Calculated results with some random noise added

approximate HSE06 run on monoclinic HfO2, substitutional C on the O sublattice paired with Zr at a Hf site finished: binding energy with pair and constituents neutral = -0.07 eV
approximate HSE06 run on β-Ga2O3, Be_Ga-Ti_Ga complex finished: pair binding energy at total charge 0 = 0.98 eV